Estimates, from a fitted model

Columns: ML-estimated ionization potential [electron volts]; ML-estimated formation enthalpy [eV/atom]
RbEuI3 (rubidium europium iodide) (P4/mbm) 4.76, -1.82
EuCuSeH 3.84, -1.01
Ar0.75P0.25 7.87, -0.23
HoTlSe2 (holmium thallium selenide) 4.62, -1.51
In7As4Sb3 5.08, -0.21
Li3YFePdF12 8.05, -2.96
SrCS3 6.48, -1.07
S0.01Te0.99 5.38, -0.02